Machine-learning estimates, not calculations

formula & case & method & binding energy Eb for neutral pair from neutral constituents (> 0 is attractive) [eV] \\
\hline
m-HfO2 & complex formed by In incorporated on the Hf sublattice and C incorporated on the Hf sublattice & ML-HSE06 hybrid DFT & 0.97 \\